Machine-learning estimates, not calculations

* film of Co2FeSi(111) on Ta(100): ML-r2SCAN+rVV10 ideal work of separation 5.35 J m-2
* film of HfN(100) on ZnTe(110): ML-r2SCAN+rVV10 (remark: this method failed a lab check: work of separation) ideal work of separation 1.09 J m-2
* Cmc21 Zn2PN3(100) on Pnma LaFeO3(110): ML-r2SCAN+rVV10 ideal work of separation 1.54 J m-2
* film of Cs(110) on WSi2(110): ML-r2SCAN+rVV10 ideal work of separation 1.09 J m-2